Estimates, from a fitted model

Columns: ML-estimated melting temperature T_m [kelvin]; ML-estimated formation enthalpy [eV/atom]; ML-estimated highest Γ-point phonon frequency [cm-1]; ML-estimated bulk modulus [gigapascals]
Au2In = 857, -0.16, 152, 100
Nd3V3Cd6W2O24 = 1423, -2.39, 910, 100
La8Mg9SiO23 = 2141, -3.47, 756, 140
TiF6 (Pnma) = 332, -2.78, 796, 13
FBr = 250, -0.58, 485, 10
La3TaS7 = 1821, -2.07, 405, 63
Pb0.64Cd0.36F2 = 1017, -2.35, 385, 63
LiPb2Br5 = 692, -1.16, 209, 20
LiGa2 = 747, -0.25, 323, 51
Zn2C (Fm-3m) = 1418, 0.17, 408, 150
CaTe2 = 1377, -1.22, 203, 39
MoBa2O5 = 1698, -2.80, 870, 64
LuSn = 1777, -0.73, 151, 71
Ba3WSe6 = 1443, -1.54, 293, 36
Tb15GeAg3S26 = 1689, -1.98, 374, 80
Tm3Ta = 1735, -0.02, 145, 60
P3W5 = 2213, -0.29, 460, 280
SrCo2O4 = 1757, -1.88, 691, 130
Li3Hf3Ga5Rh3 = 1474, -0.70, 407, 120
ErCl2.4I0.6 = 1063, -2.36, 292, 20
EuN2O4 = 750, -1.27, 1493, 44
Sr7H12Cl2 = 1268, -0.97, 1184, 39
La2Pt3Si5 = 1931, -0.99, 399, 150
CoIS = 964, -0.36, 428, 28